Fe1 Nb2 S4 Se2 Ti1 (space group P-4m2) was studied in ML-r²SCAN+rVV10, where its RMS Fermi velocity equals 2.3 ×10⁵ m/s.
ordered Ba₀.₂₅Sr₀.₇₅I₀.₅Br₁.₅ (space group Pnnm) was studied in ML-r²SCAN, where its Fröhlich electron-phonon coupling parameter for holes equals 7.